NRhSiSr (P4/nmm) by ML-r²SCAN -> phonon-limited resistivity at 300 K 29.7 μΩ cm
Cr₃Mg₂Zn₃ (Cmcm) by ML-r²SCAN -> phonon-limited resistivity at 300 K 48 μΩ cm
Au₃Si (Pmmn) by ML-r²SCAN -> phonon-limited resistivity at 300 K 21.3 μΩ cm
Ba3CuAg (R-3) by ML-GGA-PBEsol -> phonon-limited resistivity at 300 K 80 μΩ cm
C₂TaU (R-3m) by ML-r²SCAN -> phonon-limited resistivity at 300 K 29.3 μΩ cm
GeNi₂Sb (Pmma) by ML-r²SCAN -> phonon-limited resistivity at 300 K 11.6 μΩ cm
FeGeNb (Cm) by ML-r²SCAN -> phonon-limited resistivity at 300 K 118 μΩ cm
HgLi₃ (Fm-3m) by ML-r²SCAN -> phonon-limited resistivity at 300 K 20.5 μΩ cm